The numbers that follow are not calculations or measurements: all are machine-learned estimates of what the specified method would give. Some random noise has been added.

Here the binding energy of the complex (neutral defects, positive = bound) for Pt on Sn's site next to S on O's site in alpha-SnO (P4/nmm) is given by surrogate HSE as about 1.5 eV.
As for an extra B atom between lattice sites placed at the WSi2-on-Si(100) interface (remark: an idealized interface), the segregation energy (negative when the best interface site is more stable than a site inside the semiconductor) with surrogate r²SCAN comes out at about -3.4 eV.
Using surrogate HSE, we find that the binding energy of the added interstitial for the complex formed when a single Li interstitial joins the Bi4V cluster in diamond cubic Si (remark: all defects neutral) is about 0.8 eV.
The value we adopt for the surrogate HSE binding energy (positive if they attract) (between neutral defects) of Ba on Cu's site next to interstitial Ti in Cu2O (Pn-3m) is about 1.15 eV.
Based on surrogate HSE, the binding energy of the complex for neutral defects (positive = bound) for a Ti–Mo defect pair (Ti_Ge–Mo_Ge) in diamond-cubic germanium is estimated at 0.6 eV.
The surrogate HSE data give the binding energy of the complex (positive means attraction) for neutral defects for the Pt–Al complex (Pt<sub>i</sub>–Al<sub>i</sub>) in diamond-cubic Ge (Fd-3m) as 1.15 eV.
For the Cl_As-F_As associate in cubic BAs, we find the surrogate HSE binding energy Eb (neutral pair from neutral constituents, energy cost of separating the pair) to be 1.3 eV.
The value we adopt for the surrogate r2SCAN+rVV10 work of separation (relaxed separated slabs minus the joined interface, per unit area, with the impurity on its preferred side) of Ag(001) in contact with ruthenium diboride-structured RuB2(110) across an interface containing C at 1/3 monolayer coverage (remark: this method has passed no lab check, and failed one on pairs that react) is 1.9 J/m^2.
Modelling the B–Pt complex (B(i)–Pt(Cd)) in CdTe with surrogate HSE, one finds that the binding energy E_b (neutral defects, energy cost of separating the pair) is about 2.9 eV.
As for the Bi_S-Te_S associate in 2H-MoS2 (P6_3/mmc), the pair binding energy (neutral defects, positive if bound) with surrogate HSE comes out at 0.0 eV.
Surrogate r²SCAN predicts the interfacial segregation energy (energy at the preferred interface site, taking the semiconductor interior as zero) for the In (body-centred tetragonal)/Ge(100) heterointerface hosting the Na_i defect (remark: an idealized interface) to be about -1.0 eV.
The surrogate r²SCAN prediction for the dopant segregation energy (best interface site relative to the semiconductor interior, negative if the interface is preferred) of the EuSi2/SiGe(100) interface with As on a host lattice site (remark: an idealized interface) is -0.7 eV.
Based on surrogate HSE, the E_b (neutral pair from neutral constituents, energy cost of separating the pair) for the zinc-sulfur pair (Zn_i–S_i) in diamond-cubic germanium (Fd-3m, cubic) is estimated at 1.0 eV.
Surrogate HSE puts the binding energy (positive if they attract) (between neutral defects) for the Ru–Zr complex (Ru$_{Sn}$–Zr$_{Sn}$) in tetragonal SnO at about 0.8 eV.
The surrogate r²SCAN prediction for the impurity-modified work of separation of W(110)/Hf-ended orthorhombic perovskite-structured SrHfO3(101) with Cr at 2/3 monolayer coverage between film and substrate (remark: not checked against measurements) is about 1.77 J/m^2.
Surrogate r²SCAN | the interface between TiN(001) and FeSi-structured CoSi(110) containing a sheet density of 1.8e14 Mg atoms per cm² (remark: not checked against measurements) | work of separation (relaxed, with the impurity staying on whichever surface gives the lower energy) | 0.6 J/m^2
We report the surrogate r²SCAN relaxed adhesion energy (work per area to split the interface, minimized over which surface keeps the impurity) for the W(110)/TaN-ended ε-Fe2N-structured Ta2N(10-11) stack with O impurities at 1.1e15 cm⁻² between the layers (remark: not checked against measurements) as about 1.7 J/m^2.
The surrogate r2SCAN+rVV10 number for the relaxed work of separation of Bi(0001) deposited over 9.7e14 C atoms per square centimetre on monoclinic tungsten trioxide-structured WO3(-101) (remark: this method failed a lab check: a work of adhesion's change between two substrates) is about 0.5 J/m^2.
